# Surrogate-model predictions

Calculations on a-TaMgOxNy (Ta:Mg = 76:24, O:N = 75:25) with ML-r2SCAN (remark: a learned potential made the glass) yield a static dielectric constant of 20.5. Calculations on amorphous Ti39Te24Zr21Si16 oxide with ML-r2SCAN (remark: a learned potential made the glass) yield a static dielectric constant of 18.2. With ML-r2SCAN, we obtain for a-In0.33Ge0.32Mg0.2Sn0.15O1.635 (remark: a learned potential made the glass) a static dielectric constant of 12.4. Calculations on a-Ta0.22Ge0.51S0.27 with ML-r2SCAN (remark: a learned potential made the glass) yield a static dielectric constant of 21.1. Calculations on a-N0.4Si0.31C0.29 (ρ = 2.467 g/cm³) with ML-r2SCAN (remark: a learned potential made the glass) yield a static dielectric constant of 9.0. Calculations on amorphous Te63Ta37 oxide with ML-r2SCAN (remark: a learned potential made the glass) yield a static dielectric constant of 22.3. Calculations on a-Si0.44B0.31Al0.25O1.72 with ML-r2SCAN (remark: a learned potential made the glass) yield a static dielectric constant of 4.33. With ML-r2SCAN, we obtain for a-Ge0.12Sb0.26Se0.14S0.48 (remark: a learned potential made the glass) a static dielectric constant of 13.9.